| Compound | Symmetry | Case | Theory | Result |
|---|---|---|---|---|
| Ca₄MgCO₃F₈ | P6̄2m, No. 189 | for T = 300 K | ML-r²SCAN | lattice thermal conductivity κ_pure of isotopically pure material 1.82 W m-1 K-1 |
| Be₇ZnSn₈Sb₁₆ | I4̄, No. 82 | temperature: 300 | ML-r²SCAN | isotropic average of the lattice thermal conductivity tensor at 300 K without isotopic disorder (phonon Boltzmann equation, r2SCAN meta-GGA) 15.0 W m-1 K-1 |
| LiSc₂AgMg₈Te₁₂ | C2, No. 5 | temperature: 300 | ML-r²SCAN | isotropic average of the lattice thermal conductivity tensor at 300 K without isotopic disorder (phonon Boltzmann equation, r2SCAN meta-GGA) 1.23 W m-1 K-1 |
| AlZn₂Ni₃IrS₈ | R3, No. 146 | - | ML-r²SCAN | isotropic average of the lattice thermal conductivity tensor at 300 K without isotopic disorder (phonon Boltzmann equation, r2SCAN meta-GGA) 8.7 W m-1 K-1 |
| CsMgMoF₆ | Imma, No. 74 | for T = 300 K | ML-r2SCAN+U | lattice thermal conductivity κ_pure of isotopically pure material 1.26 W m-1 K-1 |
| SrCa(O2)2 | C2 | at 300 K | ML-r²SCAN | lattice thermal conductivity κ_pure of isotopically pure material 5.9 W m-1 K-1 |
| AlIrSe3 | P63/mmc | temperature: 300 | ML-r²SCAN | isotropic average of the lattice thermal conductivity tensor at 300 K without isotopic disorder (phonon Boltzmann equation, r2SCAN meta-GGA) 26.5 W m-1 K-1 |
| Hf₃Ni₃Sb₄ | I4̄3d, No. 220 | for T = 300 K | ML-r²SCAN | lattice thermal conductivity κ_pure of isotopically pure material 2.83 W m-1 K-1 |